Neural-network predictions for real and hypothetical materials (not simulated directly)

[ML-r2SCAN+rVV10 with HSE06 band edges] LiOH(001)/CaTe(100) junction: valence band offset (LiOH relative to CaTe) = -3.4 eV